Surrogate-model predictions

Calculations on Pm-3m Pd3Sn(100) on Pnma TiB(101) with ML-predicted r²SCAN+rVV10 yield an interfacial work of separation of 4.5 J m-2.
Calculations on the orthorhombic ZrGe2(021)/hexagonal MnSb(10-10) interface with ML-predicted r²SCAN+rVV10 yield an interfacial work of separation of 1.5 J m-2.